## Y2(MoO3)2(MoO4) (space group C2/c)
ML-hybrid DFT (HSE06) results
predicted band gap: 1.19 eV

## Ca2Pd2Br3Cl9 (space group P-1)
ML-hybrid DFT (HSE06) results
predicted band gap: 1.80 eV

## DyGaCl3Br (space group P21/c)
ML-hybrid DFT (HSE06) results
remark: 4f levels left out
predicted band gap: 4.22 eV

## cesium mercury titanium sulfide (Cs2HgTiS4) (space group Fddd)
ML-GW (G₀W₀@r2SCAN) results
predicted band gap: 3.90 eV

## CH6BeBr3P (space group Pc)
ML-hybrid DFT (HSE06) results
predicted band gap: 5.90 eV

## GdAs15S24 (space group Pm)
ML-G0W0 with spin-orbit coupling results
predicted band gap: 1.77 eV

## thallium indium tantalum sulfide (Tl2InTaS5) (space group Cc)
an ML model of an optimally tuned hybrid with spin-orbit coupling results
predicted band gap: 1.78 eV

## Cd2GeO4 (space group R-3m)
ML-hybrid DFT (HSE06) results
predicted band gap: 2.13 eV

## nickel gallium oxide (NiGaO3) (space group Pnma)
ML-hybrid DFT (HSE06) results
predicted band gap: 1.02 eV

## NaZrNpCoBr11 (space group P-31c)
ML-hybrid DFT (HSE06) results
predicted band gap: 3.00 eV

## Sc2B2Si11C11O6 (space group C2/c)
ML-DD-r2SCANH results
predicted band gap: 2.94 eV

## scandium titanium nitride (ScTi4N5) (space group Immm)
ML-hybrid DFT (HSE06) results
predicted band gap: 0.00 eV

## La3GeS6 (space group Cmc21)
ML-hybrid DFT (HSE06) results
predicted band gap: 0.00 eV

## scandium manganese antimonide (Sc4Mn3Sb8) (space group P4/mmm)
ML-hybrid DFT (HSE06) results
predicted band gap: 0.00 eV

## C6H9N5O4 (space group P-1)
ML-hybrid DFT (HSE06) results
predicted band gap: 4.11 eV

## Cu2CdO4 (space group Fddd)
ML-hybrid DFT (HSE06) results
predicted band gap: 1.97 eV

## CaCd3Br8 (space group R-3m)
ML-hybrid DFT (HSE06) results
predicted band gap: 4.06 eV

## SrCoO2 (space group Cmcm)
ML-hybrid DFT (HSE06) results
predicted band gap: 2.94 eV

## ScNbI4 (space group P2/m)
ML-hybrid DFT (HSE06) results
predicted band gap: 1.02 eV

## lithium neptunium selenide (Li2NpSe3) (space group Cmmm)
ML-GW (G₀W₀@r2SCAN) results
predicted band gap: 1.84 eV

## rubidium gallium arsenide (Rb3GaAs2) (space group Immm)
ML-DD-r2SCANH with spin-orbit coupling results
predicted band gap: 1.66 eV

## thallium manganese fluoride (Tl2MnF4) (space group I4/mmm)
ML-hybrid DFT (HSE06) results
predicted band gap: 3.57 eV

## thallium dysprosium selenide (TlDy3Se5) (space group Pnma)
ML-hybrid DFT (HSE06) results
remark: 4f levels left out
predicted band gap: 2.27 eV

## palladium indium fluoride (PdInF5) (space group C2)
ML-hybrid DFT (HSE06) results
predicted band gap: 3.48 eV

## C16H16O5 (space group P21)
ML-hybrid DFT (HSE06) results
predicted band gap: 4.12 eV

## potassium thallium indium fluoride (KTl2InF6) (space group I4/m)
ML-hybrid DFT (HSE06) results
predicted band gap: 5.38 eV

## Fe2InVO6 (space group P-3m1)
ML-hybrid DFT (HSE06) results
predicted band gap: 1.79 eV

## K2Nb3O5Cl7 (space group C2/c)
ML-hybrid DFT (HSE06) results
predicted band gap: 3.80 eV

## Fr6IBr5 (space group C2/m)
ML-hybrid DFT (HSE06) results
predicted band gap: 4.74 eV

## Si3O6Br (space group C2/m)
ML-GW (G₀W₀@HSE06) results
predicted band gap: 5.63 eV

## Cs2Ti7InCo7Sb9 (space group Pmn21)
ML-hybrid DFT (HSE06) results
predicted band gap: 0.00 eV

## copper manganese selenide (Cu2Mn3Se4) (space group Immm)
ML-hybrid DFT (HSE06) results
predicted band gap: 1.69 eV